Output of a DFT surrogate for materials that may not exist (not calculations)

ML-r²SCAN+rVV10 on a learned potential's paths run on CuSe (space group R3m), copper vacancy hopping, ion charge: 2, path: the easiest finished: migration energy barrier = 0.5 eV
ML-r²SCAN on a learned potential's paths run on ordered Ga0.5Al0.5N (space group Pna2_1), aluminum vacancy hopping, ion charge: 3, path: the easiest finished: migration energy barrier = 2.4 eV
ML-HSE06 on a learned potential's paths run on ordered In0.6Al0.4N (space group Pna2_1), nitrogen hopping between interstitial positions, path: the easiest finished: migration energy barrier = 1.6 eV
ML-HSE06 on a learned potential's paths run on GeO12Sr4Ti3 (space group I4mm), strontium hopping between interstitial positions, ion charge: 2, path: the easiest finished: migration energy barrier = 0.6 eV
ML-r²SCAN+rVV10 on a learned potential's paths run on Sn (space group R-3m), Sn migration by the vacancy mechanism, path: the easiest finished: migration energy barrier = 0.1 eV
ML-r²SCAN on a learned potential's paths run on N2SZn (space group Pna2_1), zinc vacancy hopping, ion charge: 2, path: the easiest finished: migration energy barrier = 0.9 eV
ML-r²SCAN on a learned potential's paths run on AgGaS2 (space group I-42d), Ag migration by the vacancy mechanism, charge: 1, path: the easiest finished: migration energy barrier = 0.5 eV
ML-r²SCAN on a learned potential's paths run on Ir7V (space group Fm-3m), iridium vacancy hopping, path: the easiest finished: migration energy barrier = 2.5 eV
ML-r²SCAN on a learned potential's paths run on Cu6Pb5 (space group C2/c), copper vacancy hopping, path: the easiest finished: migration energy barrier = 0.7 eV
ML-r²SCAN on a learned potential's paths run on Ti4CO3 (space group Pm-3m), O migration by the vacancy mechanism, path: the easiest finished: migration energy barrier = 2.3 eV
ML-r²SCAN on a learned potential's paths run on N2SiZn (space group Pna2_1), zinc hopping between interstitial positions, ion charge: 2, path: the easiest finished: migration energy barrier = 0.2 eV
ML-r²SCAN on a learned potential's paths run on NiPd4 (space group I4/m), palladium vacancy hopping, path: the easiest finished: migration energy barrier = 0.8 eV
ML-r²SCAN on a learned potential's paths run on AsInS4 (space group I-4), indium vacancy hopping, ion charge: 1, path: the easiest finished: migration energy barrier = 1.0 eV
ML-r²SCAN on a learned potential's paths run on Au6HfSc5 (space group Immm), gold vacancy hopping, path: the easiest finished: migration energy barrier = 1.2 eV
ML-r²SCAN+rVV10 on a learned potential's paths run on CsGa11Sb12 (space group C2), cesium vacancy hopping, ion charge: 3, path: the easiest finished: migration energy barrier = 1.6 eV
ML-r²SCAN+rVV10 on a learned potential's paths run on Ge2MgS4Te (space group P1), magnesium vacancy hopping, ion charge: 2, path: the easiest finished: migration energy barrier = 0.9 eV
ML-r²SCAN on a learned potential's paths run on NZn3 (space group Pm-3m), zinc hopping between interstitial positions, ion charge: 1, path: the easiest finished: migration energy barrier = 0.4 eV
ML-r²SCAN+rVV10 on a learned potential's paths run on Ag47InS24 (space group P2/m), silver vacancy hopping, ion charge: 1, path: the easiest finished: migration energy barrier = 0.3 eV
ML-HSE06 on a learned potential's paths run on Li8Ni3O6Se9Ti3 (space group P2_1/c), nickel vacancy hopping, ion charge: 2, path: the easiest finished: migration energy barrier = 0.9 eV
ML-r²SCAN on a learned potential's paths run on Er3N3W (space group P4/nmm), nitrogen vacancy hopping, path: the easiest finished: migration energy barrier = 3.0 eV
ML-r²SCAN+U on a learned potential's paths run on Ba3LaMn2O12W2 (space group P1), oxygen vacancy hopping, ion charge: -2, path: the easiest finished: migration energy barrier = 1.1 eV
ML-HSE06 on a learned potential's paths run on cubic Lu2O3, oxygen vacancy hopping, ion charge: -2, path: the easiest finished: migration energy barrier = 1.1 eV
ML-r²SCAN on a learned potential's paths run on MgO, oxygen vacancy hopping, ion charge: -2, path: the easiest finished: migration energy barrier = 2.4 eV
ML-HSE06 on a learned potential's paths run on LaAlO3 (space group Pm-3m), O migration by the vacancy mechanism, charge: -2, path: the easiest finished: migration energy barrier = 0.6 eV